Surrogate-model predictions

monoclinic HfO2 (space group P21/c), Ta at a site normally held by Hf in the first coordination shell of one P atom in place of a host Hf atom
functional: estimated HSE06
binding energy (Fermi level at the conduction band's bottom): 0.02 eV

HfZrO4 (space group Pc), Be on Hf's site next to Si on Zr's site, an ordered alloy
functional: ML-HSE06
binding energy (positive if they attract) (Be_Hf(0) + Si_Zr(+1) → Be_Hf–Si_Zr(+1)): 1.21 eV

hafnon, HfSiO4, Sn-on-Hf substitution as a nearest neighbour of one B atom in place of a host Si atom
functional: ML-HSE06
reaction energy gain for B_Si(+1) + Sn_Hf(0) → B_Si–Sn_Hf(+1): 0.13 eV

zinc-blende CdTe, Na on Cd's site next to Ti on Cd's site
functional: surrogate HSE06
energy gain upon Na_Cd(-1) + Ti_Cd(+2) → Na_Cd–Ti_Cd(+1): 0.61 eV

germanium, Na at a site normally held by Ge as a nearest neighbour of Li on the Ge sublattice
functional: surrogate HSE06
binding energy (positive if they attract) (Li_Ge(-1) + Na_Ge(+1) → Li_Ge–Na_Ge(0)): 2.18 eV

α-Al2O3 (space group R-3c), tellurium substituting for oxygen next to interstitial nitrogen
functional: ML-predicted HSE06
stabilization energy of the pair in Te_O(+2) + N_i(+2) → Te_O–N_i(+4): -0.13 eV

wurtzite AlN, Cd_Al-Sc_Al pair
functional: ML-estimated HSE06
E_B (neutral): 0.07 eV

wurtzite ZnO, copper on the zinc site next to a Zn_O substitution
functional: ML-predicted HSE06
binding energy (positive if they attract) (between neutral defects): 1.33 eV

bixbyite In2O3, Si substituting for In with one Cd atom in place of a host In atom as its nearest neighbour
functional: ML-HSE06
charge-conserving binding energy for Cd_In(+1) + Si_In(+1) → Cd_In–Si_In(+2): 0.46 eV

wurtzite GaN (space group P63mc), vacant nitrogen site next to a nitrogen vacancy
functional: ML-HSE06
binding energy associated with v_N(+1) + v_N(+1) → v_N–v_N(+2): -0.23 eV

Si2N2O (space group Cmc21), substitutional Mg on the Si sublattice paired with Y on the Si site
functional: surrogate HSE06
binding energy with pair and constituents neutral: 1.4 eV

InGaZnO4 (space group P2/m), F_O-La_Ga pair, an ordered alloy
functional: ML-predicted HSE06
binding energy of the pair in charge state +1: 0.35 eV

β-Ga2O3, Cr_i defect next to C on the O sublattice
functional: ML-estimated HSE06
charge-neutral pair binding energy: 2.06 eV

m-ZrO2, Cd atom occupying a Zr site next to Ga substituting for Zr
functional: ML-predicted HSE06
defect-pair binding energy for Cd_Zr(0) + Ga_Zr(+1) → Cd_Zr–Ga_Zr(+1): 1.14 eV

bixbyite Y2O3, Sr on Y's site next to interstitial Ni
functional: ML-predicted HSE06
binding energy for all-neutral constituents: 3.1 eV

rutile GeO2, C on Ge's site next to C on O's site
functional: ML-estimated HSE06
binding energy for C_Ge(0) + C_O(0) → C_Ge–C_O(0): 1.72 eV

bulk hexagonal BN, Re on B's site next to Si on B's site
functional: ML-estimated HSE06
energy gain upon Re_B(+2) + Si_B(+1) → Re_B–Si_B(+3): -1.62 eV

4H-SiC, nearest-neighbor pair of an extra, interstitial F atom and B in place of one Si atom
functional: ML-HSE06
binding energy with pair and constituents neutral: 3.51 eV

wurtzite BeO (space group P6_3mc), defect pair of a Si substitutional on Be and a vanadium interstitial
functional: ML-predicted HSE06
association energy (Si_Be^{+2} + vanadium_i^{+1} -> (Si_Be-vanadium_i)^{+3}, isolated defects minus complex): -1.1 eV

rhombohedral LaAlO3, complex of As at a site normally held by La and H at an interstitial site at nearest-neighbour separation
functional: ML-predicted HSE06
binding energy (Fermi level at the valence band's top): 0.66 eV

fluorite CeO2, vacancy on the Ce site next to an extra, interstitial Cu atom
functional: ML-estimated HSE06
binding energy (positive if they attract) (Fermi level at mid-gap): 3.26 eV

diamond, Si_C-Na_i pair
functional: ML-estimated HSE06
defect-pair binding energy for Si_C(0) + Na_i(+1) → Si_C–Na_i(+1): -0.18 eV

B1 MgO, complex of a C atom occupying a Mg site and Hf substituting for Mg
functional: ML-HSE06
pair binding energy at total charge 0: 2.58 eV

Si-I, P on the Si sublattice and Cr at an interstitial site side by side
functional: ML-predicted HSE06
binding energy (positive if they attract) (between neutral defects): 0.16 eV